Surrogate-model predictions

* tetragonal V8N(100) deposited on cubic NiMnSb(100): estimated r²SCAN+rVV10 work of separation per unit area 4.18 J/m^2
* tetragonal LaOF(100) deposited on orthorhombic SiSe2(010): estimated r²SCAN+rVV10 work of separation per unit area 0.34 J/m^2